These calculated values have been blurred a little, so none is exact

α-Al2O3, F_O–V_Al complex by approximate HSE06 (remark: the host may rearrange around F_O–v_Al(+1)) → (+/0) CTL above the VBM 1.45 eV
4H-SiC (P63mc), P on Si's site next to a vacancy of C by approximate HSE06 → (+/0) CTL above the VBM 2.63 eV
HfO2 (Pca21), N on O's site next to Ta on Hf's site by approximate HSE06 (remark: some electrons of N_O–Ta_Hf(-6) may be the host's own; N_O–Ta_Hf(-6) may not be converged; some electrons of N_O–Ta_Hf(-8) may be the host's own; N_O–Ta_Hf(-8) may not be converged) → (6-/8-) CTL above the VBM 6.21 eV
monoclinic ZrO2 (P2_1/c, monoclinic), Ge_Zr–O_i complex by approximate HSE06 → (+/0) CTL above the VBM 1.29 eV
HfZrO4 (Pc, monoclinic), Ga_Hf–W_Hf complex, an ordered alloy by approximate HSE06 (remark: a level of Ga_Hf–W_Hf may be missing) → (+/0) CTL above the VBM 3.34 eV
quartz (SiO2) (P3_221, trigonal), Ga_Si–Hf_Si complex by approximate HSE06 (remark: Ga_Si–Hf_Si(0) has rearranged away from the named sites; Ga_Si–Hf_Si(-1) is lower with its parts further apart) → acceptor ionization energy (0/-) 2.04 eV